crystal	space group	functional	remark	highest zone-center phonon frequency [cm-1]
AlPaBr₆Cl₂	C2	ML-r²SCAN	without LO-TO splitting	392